CdAs₂O₄ homobilayer
functional: ML-r²SCAN+rVV10
remark: this method failed a lab check
interfacial work of separation: 0.34 J m⁻²

Sc2Pd5Al (space group Pbam)
functional: ML-DFT (r2SCAN)
intraband plasma frequency: 3.1 eV

amorphous Nb₀.₉Al₀.₁O₂.₄ on top of GaN
functional: ML-r²SCAN with hybrid band edges
remark: a learned potential made the glass; this method failed a lab check
CBO (Nb₀.₉Al₀.₁O₂.₄ relative to GaN): 0.8 eV

Mn₂H₈Cl₃CuN (space group No. 2)
functional: ML-r²SCAN+rVV10
electron band mass: 1.0 m_e

Ti2O(PO4)2·2H2O (space group P-1)
functional: ML-DFT (r2SCAN)
formation energy per atom: -2.3 eV per atom

ThSrK₂Se₄ (space group No. 10)
functional: ML-r²SCAN+rVV10
electron band mass: 0.8 m_e

TaLaN₃ (space group No. 74)
functional: ML-DFT (r2SCAN)
formation energy per atom: -1.3 eV per atom

AlPt₄Sc (space group No. 63)
functional: ML-DFT (r2SCAN)
bulk modulus B: 198 GPa